# Machine-learning estimates (not calculations)

We ran ML-r2SCAN+rVV10 on glassy Ti$_{20.2}$Ta$_{8.5}$La$_{3.9}$O$_{67.4}$ (remark: a learned potential made the glass) and found that its density is 5.52 g/cm³.
We ran ML-r2SCAN+rVV10 on glassy Si$_{29.6}$Zr$_{4.8}$O$_{59}$N$_{6.6}$ (remark: a learned potential made the glass) and found that its density is 2.68 g/cm³.
When melt-quenched amorphous CoAlFe (atomic ratio Co:Al:Fe = 51:25:24) is calculated with ML-r²SCAN (remark: a learned potential made the glass), the density is 7.02 g/cm³.
We ran ML-r2SCAN+rVV10 on amorphous Hf78Sb22 oxide (remark: a learned potential made the glass) and found that its density is 8.56 g/cm³.